{"formula": "film of cubic AlSb (110) on hexagonal ZnO (11-20)", "xc": "ML-r²SCAN+rVV10 with HSE06 band edges", "valence band lineup (AlSb measured from ZnO) [eV]": 2.26}